Machine-learning estimates:

When MgIr4Ga2Sn [P4/mmm] is calculated with ML-r2SCAN meta-GGA (remark: probably metallic, and in good metals electrons carry most of the heat), the minimum lattice thermal conductivity is 0.832 W/(m K).

We ran ML-r2SCAN meta-GGA on VAl4B6 [Cmmm] (remark: probably metallic, and in good metals electrons carry most of the heat) and found that its minimum lattice thermal conductivity is 2.82 W/(m K).